| Crystal | Symmetry | Theory | E_form [eV/atom] |
|---|---|---|---|
| KBa5Fe7O16 | P1 | ML-r²SCAN+U | -2.24 |
| Pt8ZnAl2 intermetallic | Fmmm | ML-DFT-r2SCAN | -0.61 |
| magnesium scandium bismuth sulfide (Mg2Sc3BiS8) | R-3m | ML-DFT-HSE06 | -1.65 |
| ScTaMnFe intermetallic | F-43m | ML-DFT-r2SCAN | 0.03 |